ML estimates for real and hypothetical materials (not calculations)

Q: What does ML-r2SCAN meta-GGA give for Tc8GeSi [Amm2, #38]?
A: The ρ(300 K) is 43.8 uOhm cm.

Task: estimate the ML-r2SCAN meta-GGA result for Na2Ti5Se8 [C2/m, #12].
Answer: ρ(300 K) 165 uOhm cm

Q: What does ML-r2SCAN meta-GGA give for TbCo2CP [Cmcm, #63]?
A: The ρ(300 K) is 39.0 uOhm cm.

Q: What does ML-PBEsol with spin–orbit coupling give for SrOsGe3 [I4mm, #107]?
A: The ρ(300 K) is 36.3 uOhm cm.

Task: estimate the ML-GGA-PBEsol result for Cs2Cl [R-3m].
Answer: ρ(300 K) 24.0 uOhm cm

Task: estimate the ML-r2SCAN meta-GGA result for Tb3Cu4Si4 [Immm, #71].
Answer: ρ(300 K) 20.8 uOhm cm

Task: estimate the ML-r2SCAN meta-GGA result for FeNi4 [I4/m, #87].
Answer: ρ(300 K) 2.88 uOhm cm

Task: estimate the ML-PBEsol with spin–orbit coupling result for LaGaC [C2/m, #12].
Answer: ρ(300 K) 47 uOhm cm